Surrogate-model predictions

Compound  Theory  Remark  Work of separation [J/m²]
Os(0001) deposited on W2B(101)  ML-estimated r2SCAN+rVV10  this method has passed no lab check, and failed one on pairs that react  5.7
VTc(111) grown on hexagonal BN(0001)  ML-estimated r2SCAN+rVV10  this method failed a lab check: work of separation  0.7
Fe(110) deposited on LaB6(111)  ML-estimated r2SCAN+rVV10  this method has passed no lab check, and failed one on pairs that react  3
HoS(100) grown on AlNbO4(20-1)  ML-estimated r2SCAN+rVV10  this method failed a lab check: work of separation  0.9
Nb(110) deposited on B2O3(01−11)  ML-estimated r2SCAN+rVV10  this method failed a lab check: a work of adhesion's change between two substrates  1
Pm-3m TmIn3(100) on Pm-3m PrHg(110)  ML-estimated r2SCAN+rVV10  -  1.8
WC(10-11) grown on CoGe(001)  ML-estimated r2SCAN+rVV10  -  4.1
Fm-3m PbSe(100) on Fm-3m K2SnCl6(100)  ML-estimated r2SCAN+rVV10  -  0.2